# Estimates from a network trained on simulations for real and hypothetical materials (not first-principles results)

- LaZn5 on diamond(001): ML-r2SCAN with HSE06 band edges (remark: this method failed a lab check) n-type barrier height 4.39 eV
- IrTe2/BeTe(110) Schottky contact: ML-r2SCAN with HSE06 band edges (remark: this method failed a lab check) n-type barrier height 2.06 eV
- TaGe2 on GaAs(110): ML-r2SCAN with HSE06 band edges (remark: this method failed a lab check) n-type barrier height 0.64 eV
- AuPb2/GaN(10-10) Schottky contact: ML-r2SCAN with HSE06 band edges (remark: this method failed a lab check) n-type barrier height 1.19 eV
- AuIn2/GaAs(100) Schottky contact: ML-r2SCAN with HSE06 band edges (remark: this method failed a lab check) n-type barrier height 0.81 eV
- Ti3Pt5/GaN(10-10) Schottky contact: ML-r2SCAN with HSE06 band edges (remark: this method failed a lab check) n-type barrier height 0.71 eV
- Mg2Cu/ZnSe(001) Schottky contact: ML-r2SCAN with HSE06 band edges (remark: this method failed a lab check) n-type barrier height 0.53 eV
- C49-TiSi2 on AlN(10-10): ML-r2SCAN with HSE06 band edges (remark: this method failed a lab check) n-type barrier height 2.31 eV
- TiPt3/O-terminated diamond(100) Schottky contact: ML-r2SCAN with HSE06 band edges (remark: this method failed a lab check) n-type barrier height 3.24 eV
- Zr2Ga/SiGe(100) Schottky contact: ML-r2SCAN with HSE06 band edges (remark: this method failed a lab check) n-type barrier height 0.46 eV
- ZrCr2/ZnO(10-10) Schottky contact: ML-r2SCAN with HSE06 band edges (remark: this method failed a lab check) n-type barrier height -0.14 eV
- Nb5Si3/ZnS(001) Schottky contact: ML-r2SCAN with HSE06 band edges (remark: this method failed a lab check) n-type barrier height 1.15 eV
- Mo2S3/ZnO(0001) Schottky contact: ML-r2SCAN with HSE06 band edges (remark: this method failed a lab check) n-type barrier height -0.61 eV
- RhTe/AlN(0001) Schottky contact: ML-r2SCAN with HSE06 band edges (remark: this method failed a lab check) n-type barrier height 1.82 eV
- ZrMo2/6H-SiC(000-1) Schottky contact: ML-r2SCAN with HSE06 band edges (remark: this method failed a lab check) n-type barrier height 1.44 eV
- MoIr/AlAs(001) Schottky contact: ML-r2SCAN with HSE06 band edges (remark: this method failed a lab check) n-type barrier height 0.89 eV